These calculated values have been blurred a little, so none is exact.

As for potassium interstitial migration in lanthana (P-3m1, hexagonal, +1 charge state), the migration barrier in the (0 0 1) plane with approximate r²SCAN comes out at about 1.3 eV.
Question: For P substituting for Ge in plane 2 (site 3, 1 Ge and 3 Si neighbors) at the a-Ti0.33(Si,Ge)0.67/Si0.5Ge0.5 interface, sample 3, what is the Φ_Bn shift in approximate r2SCAN (Ansatz, on VASP's structure)? Answer: -0.7 eV.
Based on approximate HSE06, the E_bind (neutral pair from neutral constituents, > 0 is attractive) for the aluminum–aluminum complex (Al(Ga)–Al(Ga)) in gallium nitride is estimated at 0.09 eV.
System: F on O's site next to N on O's site in cubic Y2O3 (Ia-3); functional: approximate r²SCAN; E(d = 4.67 Å) − E(nearest pair) for q = 0 (lowest found): about -0.04 eV.
Q: What is the approximate r2SCAN (Ansatz, unrelaxed, k points: 4) Φ_Bn shift for B for Si in plane 3 (site 2, with 4 Si as neighbours) at a contact of amorphous Ti0.50Si0.50 on Si, sample 26? A: 0.35 eV.
This section concerns As2Se3(010) (P21/c) grown on Cu3TaTe4(110) (P-43m), whose electron barrier from Cu3TaTe4 into As2Se3 in approximate r2SCAN+rVV10 with HSE06 band edges is -0.24 eV.
For a system consisting of C in place of As at the interface of AlAs on GaAs(001) (1.56×10¹⁴ per cm²), the approximate HSE06 energy change on moving the impurity from the main interface site to the As site in the second atomic layer of AlAs is 0.0 eV.
As for gallium interstitial migration in lithium tantalate (R3c, rhombohedral, +3 charge state), the three-dimensional diffusion barrier (upper limit) with approximate r²SCAN comes out at 2.18 eV.
Approximate HSE06 | the nitrogen–hydrogen complex (N(O)–H(i)) in ferroelectric orthorhombic hafnia | metastable trap depth E_c − E_t (−1/−2) | about 2.68 eV
For a Σ5(210) grain boundary in copper with one carbon atom in interstitial position 1, another replacing the host atom at the large-volume site, and the host atom at the small-volume site removed, we find the approximate r²SCAN average segregation energy per defect to be about -1.34 eV.
The electron barrier from SiC into GeTe for Fm-3m GeTe(100) on 6H SiC(10-10), according to approximate r2SCAN+rVV10 with HSE06 band edges, is about -0.4 eV.
In approximate HSE06, the shift of the VBO and CBO (AlAs − GaAs) associated with H_i at the AlAs/GaAs(001) heterointerface (1.56×10¹⁴ cm⁻²) (remark: a nearly equal site gives another shift) is about -0.06 eV.
With the approximate r2SCAN+rVV10 with HSE06 band edges functional, the hole barrier from In2Se3-tet into YOI for the 2D heterostructure YOI/In2Se3-tet (remark: this method failed a lab check: barrier for holes) works out to about 1.7 eV.
Approximate HSE06 migration barrier in the (0 0 1) plane for indium interstitial migration in lithium tantalate (R3c, rhombohedral, +3 charge state): about 3.33 eV.
For Cl migration by the vacancy mechanism in TiO2 (P42/mnm, rutile, on O's site, paired with a vacancy of O, charge +3), approximate r²SCAN gives the maximum E_saddle among steps that move the dopant as 0.97 eV.
If you need the E_bind (neutral pair from neutral constituents, > 0 is attractive) for the tin–zinc complex (Sn(Ga)–Zn(Ga)) in monoclinic gallium(III) oxide, approximate HSE06 gives about 3.8 eV.
